Q: What does ML-r2SCAN give for Pd4 Sr1 Zn1 (C2/m)?
A: The imaginary part of the interband dielectric function at 1.25 eV is 25.

Q: What does ML-r2SCAN+rVV10 and r2SCAN give for Ca5 I10 S8 Se12 (Fdd2)?
A: The polaronic hole mass is 4 m₀.

Q: What does ML-r2SCAN give for Cr1 Cu1 Sb1 (P4/nmm)?
A: The bulk modulus B is 84 GPa.

Task: estimate the ML-r2SCAN result for Li3 O1 Se3 V1 (Cmc2<sub>1</sub>).
Answer: polaronic hole mass 2.8 m₀